The (01-18) face of InCr2W2O3F9 (space group R32, No. 155) was studied in ML-r2SCAN, where its IP equals 5.0 eV. CsRhF3 (space group I4/mcm, No. 140) was studied in ML-r2SCAN (remark: without LO-TO splitting), where its highest phonon wavenumber at q = 0 (without LO–TO splitting) equals 502 1/cm. hexagonal Cr2AlC (0001)/tetragonal SeO2 (100) was studied in ML-r2SCAN+rVV10 with HSE06 band edges (remark: this method failed a lab check), where its electron injection barrier equals 2.5 eV. Within ML-HSE06+SOC, the Hg0.5625Zn0.4375Se–Zn0.25Cd0.125Mg0.625Se heterointerface, (001) orientation, at the in-plane lattice constant of InP (remark: this method failed a lab check) is found to have a conduction band offset of Zn0.25Cd0.125Mg0.625Se with respect to Hg0.5625Zn0.4375Se of 1.3 eV. Sr0.5Pb0.5ZrO3/PbZrO3 on Ba0.5Pb0.5Sn0.5Ti0.5O3(001) was studied in an ML model of a dielectric-dependent hybrid+SOC (remark: this method failed a lab check), where its valence band offset of Sr0.5Pb0.5ZrO3 with respect to PbZrO3 equals 0.1 eV. an AuZn/Si (110) Schottky junction was studied in ML-r2SCAN with HSE06 band edges (remark: this method failed a lab check), where its electron injection barrier equals 0.7 eV. Within ML-r2SCAN with hybrid band edges, Zr0.5In0.5O1.07N0.46 on a Ga2AsP substrate (remark: a learned potential made the glass; this method failed a lab check) is found to have a conduction band offset of Zr0.5In0.5O1.07N0.46 with respect to Ga2AsP of -0.5 eV. Within ML-r2SCAN, Ni3Al on amorphous HfSiO4 (remark: a learned potential made the glass; this method failed a lab check) is found to have a Φ_m,eff of 4.4 eV. BaInO(AsO4) (space group Pm, No. 6) (at 300 kelvin) was studied in ML-r2SCAN, where its monoisotopic lattice thermal conductivity equals 2.0 W/(m K). amorphous Al56Sr20Si19La5 oxynitride with 22% N was studied in an ML model of a learned potential, where its density equals 3.5 g/cc. crystalline MoNi on amorphous HfO2 was studied in ML-r2SCAN (remark: a learned potential made the glass; this method failed a lab check), where its Φ_m,eff equals 4.2 eV. the OsB2 (110)–Pt (111) interface was studied in ML-r2SCAN+rVV10 (remark: this method failed a lab check), where its W_sep equals 4.1 J/m². Sn on In's site in CdIn2SiAs4 (space group I-42m) was studied in an ML model of the study of a defect (r2SCAN+rVV10, against HSE06's band edges) (remark: further charges may be stable), where its formation energy of the defect with the Fermi level at mid-gap, under growth conditions that favour it equals 0.0 eV. NaCdYCl6 (space group P-31c, No. 163) was studied in ML-r2SCAN+rVV10, where its electron effective mass equals 1.0 m₀. V3O3Br2F (space group I4/m) was studied in ML-r2SCAN+U, where its enthalpy of formation equals -2.2 eV/atom. GaAs/Al0.0625Ga0.9375As0.5625Sb0.4375 on InAs(001) was studied in ML-HSE06+SOC (remark: this method failed a lab check), where its conduction band offset of Al0.0625Ga0.9375As0.5625Sb0.4375 with respect to GaAs equals 0.3 eV. Within ML-r2SCAN+rVV10 on a learned potential's paths, Ba migration by the vacancy mechanism in Ba3Ca3As2P4 (space group P-62m) (charge: 2, path: the easiest) is found to have an activation energy for migration of 1.1 eV. amorphous Ge38Si12Te27S23 was studied in ML-r2SCAN+D3 (remark: a learned potential made the glass), where its per-atom formation energy equals -0.1 eV/atom. Within ML-r2SCAN with HSE06 band edges, the In_As defect in InAl2As3 (space group P-4m2, No. 115) (at the chemical potential limit most favorable to the defect) (remark: further charges may be stable) is found to have a formation energy (E_F = E_g/2) of 2.4 eV. Within ML-RPBE, the (30-31) face of LaAlBi2 (space group P6/mmm, No. 191) is found to have a nitrogen adsorption energy calculated with the RPBE functional of -0.4 eV. amorphous Hf18.5Al10.6Ta5.1O65.8 was studied in ML-r2SCAN with HSE06's shift (remark: a learned potential made the glass; this method failed a lab check), where its estimated Tauc optical gap equals 5.1 eV. Within ML-r2SCAN+rVV10, the (0001) face of Y6Zr3N8F2 (space group R-3m, No. 166) is found to have a vacuum work function of 2.9 eV. Within ML-r2SCAN, VW3C4 (space group P63mc, No. 186) is found to have a modulus of elasticity in shear of 248 GPa. Within ML-HSE06+SOC, the AlAs0.5P0.5–Al0.25Ga0.75As0.1875P0.8125 heterointerface, (001) orientation, at the in-plane lattice constant of GaAs (remark: this method failed a lab check) is found to have a valence band offset of AlAs0.5P0.5 with respect to Al0.25Ga0.75As0.1875P0.8125 of -0.4 eV. KTaB2O6 (space group Cmc21, No. 36) was studied in ML-r2SCAN (remark: without LO-TO splitting), where its highest phonon wavenumber at q = 0 (without LO–TO splitting) equals 1450 1/cm. Within ML-r2SCAN, a neutral Cr vacancy in Ca3Cr2O7 (space group I4/mmm) (Cr-rich) is found to have a formation enthalpy of 7.3 eV. Ba7Bi2F20 (space group C2/m) was studied in ML-r2SCAN+rVV10, where its static dielectric constant ε_0 equals 12. Rb3Ba2Si3Ag2Pb4 (space group P-1) was studied in ML-r2SCAN, quasi-harmonic to first order, where its mean linear thermal expansion coefficient at 300 K from r2SCAN equals 21 ppm/K. Within ML-r2SCAN with HSE06 band edges, a TiAl2/Si (110) Schottky junction, with segregated Be (remark: this method failed a lab check) is found to have an electron injection barrier of 0.4 eV. The neutral V_Nb defect in Nb6N5 (space group C2/m, No. 12) (niobium chemical potential at its upper limit) was studied in ML-r2SCAN, where its formation enthalpy equals 1.6 eV. U2CuNi2V3O12 (space group C2/c, No. 15) was studied in ML-r2SCAN+U, where its K_0 equals 178 GPa. The (010) surface of Ag2NbV2S6 (space group P-1) (from the bulk band edges) was studied in ML-HSE06, where its IP equals 5.9 eV.